Estimated by a model fitted to DFT

Formula  System  Functional  Binding energy (positive if they attract) (P_Hf(-1) + Sc_Hf(-1) → P_Hf–Sc_Hf(-2)) [eV]
m-HfO2  nearest-neighbour configuration of the P_Hf substitutional defect and the Sc_Hf substitutional defect  estimated HSE06  0.01